Surrogate-model predictions for known or invented materials:

Pm-3m MgPd(110) on R-3m Sr3V2O8(0001) by ML-r2SCAN+rVV10 (remark: this method failed a lab check) -> W$_{sep}$ 0.8 J/m2
Fm-3m Ag(100) on R-3m BaSiF6(10-10) by ML-r2SCAN+rVV10 (remark: this method failed a lab check) -> W$_{sep}$ 0.3 J/m2
P63/mmc Ti(10-10) on Pmn21 Ag3AsS4(110) by ML-r2SCAN+rVV10 (remark: this method failed a lab check) -> W$_{sep}$ 4.5 J/m2
Ba$_{4}$Ta$_{2}$O$_{9}$(0001)/Ba$_{2}$ZnSb$_{2}$(011) interface, lattice match 2 by ML-r2SCAN+rVV10 (remark: this method failed a lab check) -> W$_{sep}$ 0.7 J/m2
BaNb$_{7}$O$_{9}$(001)/magnesium aluminate (100) interface by ML-r2SCAN+rVV10 (remark: this method failed a lab check) -> W$_{sep}$ 1.7 J/m2
Ti$_{5}$Al$_{2}$C$_{3}$(0001)/Pt$_{3}$Si(11$\bar{1}$) interface by ML-r2SCAN+rVV10 (remark: this method failed a lab check) -> W$_{sep}$ 5.2 J/m2
tin dioxide (101)/InGaO$_{3}$(10$\bar{1}$2) interface by ML-r2SCAN+rVV10 (remark: this method failed a lab check) -> W$_{sep}$ 2.5 J/m2
Fm-3m NaI(100) on P2/c MgWO4(11-1) by ML-r2SCAN+rVV10 (remark: this method failed a lab check) -> W$_{sep}$ 0.4 J/m2
hafnium disilicide (010)/lanthanum fluorosulfide (001) interface by ML-r2SCAN+rVV10 (remark: this method failed a lab check) -> W$_{sep}$ 1.6 J/m2
silver(100)/dimolybdenum nitride (101) interface by ML-r2SCAN+rVV10 (remark: this method failed a lab check) -> W$_{sep}$ 2.9 J/m2
Pnnm InS(010) on P63/mmc TlInS2(0001) by ML-r2SCAN+rVV10 (remark: this method failed a lab check) -> W$_{sep}$ 0.2 J/m2
Ir$_{3}$Si(001)/yttrium niobate (010) interface by ML-r2SCAN+rVV10 (remark: this method failed a lab check) -> W$_{sep}$ 1.3 J/m2
zirconium disilicide (021)/magnesium boron nitride (10$\bar{1}$0) interface by ML-r2SCAN+rVV10 (remark: this method failed a lab check) -> W$_{sep}$ 1.3 J/m2
zinc-blende boron nitride (110)/molybdenum disilicide (101) interface by ML-r2SCAN+rVV10 (remark: this method failed a lab check) -> W$_{sep}$ 1.4 J/m2
CdZnTe$_{2}$(100) [zincblende (110)]/indium monoselenide (0001) (P$\bar{6}$m2) interface by ML-r2SCAN+rVV10 (remark: this method failed a lab check) -> W$_{sep}$ 0.2 J/m2
Ni$_{3}$Sn$_{4}$(001)/tetragonal barium titanate (100) interface by ML-r2SCAN+rVV10 (remark: this method failed a lab check) -> W$_{sep}$ 1.2 J/m2
zinc-blende boron nitride (110)/silicon(100) interface, lattice match 3 by ML-r2SCAN+rVV10 (remark: this method failed a lab check) -> W$_{sep}$ 1.1 J/m2
AlInP$_{2}$(100) [zincblende (110)]/tantalum arsenide (001) interface by ML-r2SCAN+rVV10 (remark: this method failed a lab check) -> W$_{sep}$ 3.1 J/m2
I-42d CuBSe2(101) on Pmn21 TaIrTe4(001) by ML-r2SCAN+rVV10 (remark: this method failed a lab check) -> W$_{sep}$ 0.4 J/m2
Rb$_{2}$HgO$_{2}$(110)/dicalcium silicide (100) interface by ML-r2SCAN+rVV10 (remark: this method failed a lab check) -> W$_{sep}$ 1.1 J/m2
HoRh(110)/BaMg$_{2}$P$_{2}$(0001) interface by ML-r2SCAN+rVV10 (remark: this method failed a lab check) -> W$_{sep}$ 1.6 J/m2
Pca21 HfO2(100) on Pmn21 Cu2MgSiSe4(110) by ML-r2SCAN+rVV10 (remark: this method failed a lab check) -> W$_{sep}$ 0.6 J/m2
ditellurium pentoxide (001)/beryllium oxide (10$\bar{1}$0) interface by ML-r2SCAN+rVV10 (remark: this method failed a lab check) -> W$_{sep}$ 0.9 J/m2
rhombohedral germanium telluride (11$\bar{2}$0)/AlInP$_{2}$(100) [zincblende (110)] interface by ML-r2SCAN+rVV10 (remark: this method failed a lab check) -> W$_{sep}$ 0.9 J/m2